Estimated by a model fitted to DFT

Ba$_3$P$_2$O$_8$(0001) (R$\bar{3}$m)/Zn$_2$V$_2$O$_7$(110) (C2/m) by ML-r2SCAN+rVV10 -> interface separation energy 0.39 J/m2
MnPd(110) (P4/mmm)/Ta$_2$Ni(101) (I4/mcm) by ML-r2SCAN+rVV10 -> interface separation energy 3.98 J/m2
LiPd(10$\bar{1}$0) (P$\bar{6}$m2)/NaErS$_2$(10$\bar{1}$4) (R$\bar{3}$m) by ML-r2SCAN+rVV10 (remark: this method failed a lab check: work of separation) -> interface separation energy 1.25 J/m2
Cu(100) (Fm$\bar{3}$m)/TiAl(101) (P4/mmm) by ML-r2SCAN+rVV10 -> interface separation energy 3.69 J/m2
Au(111) (Fm$\bar{3}$m)/K$_3$Bi(0001) (P6$_3$/mmc) by ML-r2SCAN+rVV10 (remark: this method failed a lab check: work of separation) -> interface separation energy 0.96 J/m2
TiAl(101) (P4/mmm)/Ti$_2$AlC(0001) (P6$_3$/mmc) by ML-r2SCAN+rVV10 -> interface separation energy 4.06 J/m2
HfC(100) (Fm$\bar{3}$m)/NdCd(111) (Pm$\bar{3}$m) by ML-r2SCAN+rVV10 -> interface separation energy 1.9 J/m2
Fm-3m Ca(111) on I41/a HfGeO4(001) by ML-r2SCAN+rVV10 (remark: this method failed a lab check: work of separation) -> interface separation energy 2.66 J/m2
Hf$_2$S(0001) (P6$_3$/mmc)/TiRu(111) (Pm$\bar{3}$m) by ML-r2SCAN+rVV10 -> interface separation energy 4.77 J/m2
Sr$_2$Sn(001) (Pnma)/KErS$_2$(10$\bar{1}$4) (R$\bar{3}$m) by ML-r2SCAN+rVV10 -> interface separation energy 0.71 J/m2
Pd(111) coating on Mn5Si3-structured Ti$_5$Si$_3$(10$\bar{1}$0) by ML-r2SCAN+rVV10 (remark: this method has passed no lab check, and failed one on pairs that react) -> work of interfacial separation per unit area 4.81 J/m2
LaMg$_3$(100) (Fm$\bar{3}$m)/AlGaN$_2$(100) (Pmc2$_1$) [wurtzite (11-20)] by ML-r2SCAN+rVV10 (remark: this method failed a lab check: work of separation) -> interface separation energy 2.62 J/m2
BaNb$_4$O$_6$(001) (P4/mmm)/Be(0001) (P6$_3$/mmc) by ML-r2SCAN+rVV10 -> interface separation energy 1.28 J/m2
Cmcm CaAg(001) on P4/nmm SrHCl(001) by ML-r2SCAN+rVV10 (remark: this method failed a lab check: work of separation) -> interface separation energy 0.33 J/m2
Ba$_2$ZnN$_2$(001) (I4/mmm)/Te(10$\bar{1}$0) (P3$_1$21) by ML-r2SCAN+rVV10 -> interface separation energy 0.66 J/m2
I-4 Ni3P(101) on Im-3m Ta(110) by ML-r2SCAN+rVV10 -> interface separation energy 4.58 J/m2
Pm-3m Ni3Si(100) on Cmcm SrSn(010) by ML-r2SCAN+rVV10 -> interface separation energy 2.12 J/m2
Ag$_2$O(110) (Pn$\bar{3}$m)/NaCl(110) (Fm$\bar{3}$m) by ML-r2SCAN+rVV10 -> interface separation energy 0.77 J/m2
CrB(111) (Cmcm)/TaP(001) (I4$_1$md) by ML-r2SCAN+rVV10 -> interface separation energy 5.22 J/m2
Si(110) (Fd$\bar{3}$m)/CdZnTe$_2$(100) (P$\bar{4}$m2) [zincblende (110)] by ML-r2SCAN+rVV10 -> interface separation energy 1.19 J/m2
In(110) (I4/mmm)/RuO$_2$(101) (P4$_2$/mnm) by ML-r2SCAN+rVV10 -> interface separation energy 1.7 J/m2
Fd-3m LiGa(100) on P4/nmm ThOTe(001) by ML-r2SCAN+rVV10 (remark: this method failed a lab check: work of separation) -> interface separation energy 0.42 J/m2
I4/mcm Zr2Ni(110) on P63/mmc Ta2GaC(0001) by ML-r2SCAN+rVV10 -> interface separation energy 4.54 J/m2
AlB$_2$(10$\bar{1}$2) (P6/mmm)/Ir$_3$Si$_4$(100) (Pnma) by ML-r2SCAN+rVV10 -> interface separation energy 2.3 J/m2
MnGa(001) (P4/mmm)/ScF$_3$(110) (Pm$\bar{3}$m) by ML-r2SCAN+rVV10 (remark: this method failed a lab check: work of separation) -> interface separation energy 0.75 J/m2
ZrSi(111) (Cmcm)/Zr$_2$Si(101) (I4/mcm) by ML-r2SCAN+rVV10 -> interface separation energy 3.6 J/m2
Li$_2$S(111) (Fm$\bar{3}$m)/RuAl$_2$(001) (Fddd) by ML-r2SCAN+rVV10 -> interface separation energy 0.57 J/m2
Im-3m Fe(110) on I-43d Cu15Si4(110) by ML-r2SCAN+rVV10 -> interface separation energy 3.61 J/m2
HfB$_2$(0001) (P6/mmm)/CuAlO$_2$(11$\bar{2}$0) (R$\bar{3}$m) by ML-r2SCAN+rVV10 (remark: this method failed a lab check: work of separation) -> interface separation energy 2.42 J/m2
Ti$_6$Ge$_5$(010) (Ibam)/ScN(100) (Fm$\bar{3}$m) by ML-r2SCAN+rVV10 (remark: this method failed a lab check: work of separation) -> interface separation energy 1.45 J/m2
Al$_5$C$_3$N(0001) (P6$_3$/mmc)/LaGaO$_3$(110) (Pnma) by ML-r2SCAN+rVV10 -> interface separation energy 1.1 J/m2
SiC(110) (F$\bar{4}$3m)/CdTe(110) (F$\bar{4}$3m) by ML-r2SCAN+rVV10 -> interface separation energy 0.94 J/m2